ZrVSi on AlSb(110) was studied in ML-r²SCAN, where its interfacial energy equals 0.7 J m-2.